Approximate values: calculated results with some random noise added.

Checked the approximate HSE06 pairing energy (neutral pair from neutral constituents, > 0 is attractive) for a defect pair of the hydrogen interstitial and nitrogen replacing oxygen in anatase titanium dioxide (I4_1/amd) and got about 2.90 eV.
We report the approximate HSE06 pairing energy (neutral pair from neutral constituents, > 0 is attractive) for P on Si's site next to P on Si's site in ZrSiO4 (I41/amd) as about 0.8 eV.
The table lists the approximate HSE06 pairing energy (neutral pair from neutral constituents, > 0 is attractive) for Al on Ge's site next to Al on Ge's site in rutile GeO2 (P42/mnm) as -0.12 eV.
Our approximate HSE06 estimate of the pairing energy (neutral pair from neutral constituents, > 0 is attractive) for a defect pair of nitrogen replacing oxygen and indium replacing zinc in wurtzite zinc oxide is about 2.0 eV.
When a defect pair of an oxygen vacancy and aluminum replacing scandium in cubic scandium oxide (Ia-3) is treated with approximate HSE06, the pairing energy (neutral pair from neutral constituents, > 0 is attractive) is about 0.2 eV.
Within the approximate HSE06 approximation, the pairing energy (neutral pair from neutral constituents, > 0 is attractive) for a defect pair of nitrogen replacing sulfur and molybdenum replacing tungsten in tungstenite (tungsten disulfide) (P6_3/mmc) takes the value about 0.21 eV.
Based on approximate HSE06, the pairing energy (neutral pair from neutral constituents, > 0 is attractive) for a defect pair of a gallium vacancy and zinc replacing gallium in zinc-blende gallium antimonide (F-43m) (remark: the host may rearrange around Zn_Ga–v_Ga(0)) is estimated at 0.21 eV.
Approximate HSE06 pairing energy (neutral pair from neutral constituents, > 0 is attractive) for a defect pair of a zinc vacancy and copper replacing zinc in wurtzite zinc oxide (P6_3mc): about 0.74 eV.
Within the approximate HSE06 approximation, the pairing energy (neutral pair from neutral constituents, > 0 is attractive) for O on S's site next to a vacancy of S in 2H-MoS2 (P63/mmc) takes the value 0.8 eV.
We report the approximate HSE06 pairing energy (neutral pair from neutral constituents, > 0 is attractive) for a defect pair of a phosphorus-on-indium antisite defect and cadmium replacing indium in zinc-blende indium phosphide as about 1.69 eV.
Our approximate HSE06 estimate of the pairing energy (neutral pair from neutral constituents, > 0 is attractive) for a defect pair of silicon replacing germanium and gallium replacing germanium in rutile germanium dioxide is about 0.15 eV.
Note on F on O's site next to Sc on Ti's site in tetragonal SrTiO3 (I4/mcm) (remark: sensitive to the host's soft mode; the perfect host can distort, which the reference lacks): pairing energy (neutral pair from neutral constituents, > 0 is attractive) with approximate HSE06 is about 3.4 eV.
Next is a defect pair of tin replacing gallium and indium replacing gallium in β-gallium oxide, where approximate HSE06 puts the pairing energy (neutral pair from neutral constituents, > 0 is attractive) at -0.46 eV.
